Estimated by a model fitted to DFT

Task: estimate the estimated HSE06 result for a complex of substitutional Ta on the Zr sublattice and W on the Zr site in monoclinic ZrO2 [P21/c].
Answer: association energy for Ta_Zr(+1) + W_Zr(0) → Ta_Zr–W_Zr(+1) 0.08 eV

Q: What does ML-estimated HSE06 give for a Cl atom occupying an O site next to Zn on the In site in bixbyite In2O3?
A: The neutral-state association energy is 2.89 eV.

Task: estimate the ML-predicted HSE06 result for a single Mg atom replacing Si in the first coordination shell of the Cu_i defect in low quartz (SiO2).
Answer: binding energy evaluated at the valence band's top 0.81 eV

Q: What does surrogate HSE06 give for a Cl_C substitution next to a S atom occupying a C site in 4H-SiC [P63mc]?
A: The E_B (neutral) is 0.72 eV.

Task: estimate the estimated HSE06 result for the nearest-neighbour pair of Cl on the P sublattice and Y at a site normally held by Ga in zinc-blende GaP.
Answer: charge-neutral pair binding energy 0.51 eV

Q: What does ML-HSE06 give for the In_Mo-Re_Mo pair in bulk 2H-MoS2?
A: The energy lowering upon pairing, In_Mo(-1) + Re_Mo(+1) → In_Mo–Re_Mo(0) is 0.43 eV.

Task: estimate the ML-HSE06 result for Nb substituting for Al next to an extra, interstitial Ni atom in wurtzite AlN.
Answer: binding energy for Nb_Al(+2) + Ni_i(0) → Nb_Al–Ni_i(+2) 0.47 eV

Task: estimate the ML-estimated HSE06 result for S substituting for Ge next to a Cr atom at an interstitial site in Ge-I.
Answer: binding energy (positive if they attract) (S_Ge(0) + Cr_i(0) → S_Ge–Cr_i(0)) 1.39 eV

Task: estimate the ML-predicted HSE06 result for a complex of substitutional sulfur on the silicon sublattice and interstitial cobalt in Si-I.
Answer: binding energy (positive if they attract) (S_Si(0) + Co_i(0) → S_Si–Co_i(0)) 0.98 eV

Task: estimate the ML-HSE06 result for a complex of one Fe atom in an interstitial position and substitutional C on the Al site at nearest-neighbour separation in θ-Al2O3.
Answer: binding energy (positive if they attract) (C_Al(-2) + Fe_i(0) → C_Al–Fe_i(-2)) 2.46 eV

Task: estimate the ML-HSE06 result for a complex of an Al_La substitution and a Li interstitial in hexagonal La2O3 [P-3m1].
Answer: binding energy (attraction positive) for Al_La(-1) + Li_i(0) → Al_La–Li_i(-1) 0.63 eV

Q: What does surrogate HSE06 give for an extra Ni atom between lattice sites next to Mn substituting for Ga in wurtzite GaN?
A: The association energy for Mn_Ga(+1) + Ni_i(+1) → Mn_Ga–Ni_i(+2) is 0.57 eV.